ML estimates for materials that may not exist (not calculations):

At the ML-hybrid DFT (HSE06) level, Ruddlesden–Popper Li₂SrTa₂O₇ (I4/mmm, tetragonal) shows an estimated least direct gap of 4.2 eV.
According to ML-r2SCAN+rVV10, BeGa4HgTeAs6 (P1) has an estimated least direct gap of 0.7 eV.
At the ML-hybrid DFT (HSE06) level, Ba₃ThS₇ (Imm2, orthorhombic) shows an estimated least direct gap of 2.8 eV.
According to ML-hybrid DFT (HSE06), Ba₂ZrV₇GeO₁₅ (C2/m, monoclinic) has an estimated least direct gap of 1.3 eV.
At the ML-r2SCAN+U level, K4Dy3GaTe6O20 (P1) (remark: 4f levels left out) shows an estimated least direct gap of 3.6 eV.
At the ML-DFT (r2SCAN) level, NaAg₂SbI₂F₆ (C2/m, monoclinic) shows an estimated least direct gap of 2.0 eV.
At the ML-r2SCAN+rVV10 level, NaCaSnBrCl₄ (Cm, monoclinic) shows an estimated least direct gap of 3.2 eV.
At the ML-hybrid DFT (HSE06) level, ZrSc₂SnWO₉ (P2₁2₁2₁, orthorhombic) shows an estimated least direct gap of 2.9 eV.
According to ML-DFT (r2SCAN), In₂Ge₆WN₁₀ (R-3m, rhombohedral) has an estimated least direct gap of 0.6 eV.
At the ML-hybrid DFT (HSE06) level, Sr2Br3Cl (C2/m) shows an estimated least direct gap of 5.9 eV.
At the ML-DFT (r2SCAN) level, MgZnCdTe₃ (Cc, monoclinic) shows an estimated least direct gap of 2.0 eV.
At the ML-hybrid DFT (HSE06) level, Cs2Zr3PtI7Br5 (Imm2) shows an estimated least direct gap of 2.0 eV.
According to ML-hybrid DFT (HSE06), Fr2NaPbF6 (Fm-3m) has an estimated least direct gap of 1.3 eV.
At the ML-DFT (r2SCAN) level, GaAl₃P₄ (I4/mcm, tetragonal) shows an estimated least direct gap of 1.5 eV.
At the ML-hybrid DFT (HSE06) level, Sc3Zr5Si3P5Se32Cl2 (P1) shows an estimated least direct gap of 2.1 eV.
At the ML-HSE06+D3 level, Ga₃AgTeP₂Se (P3₁, trigonal) shows an estimated least direct gap of 1.4 eV.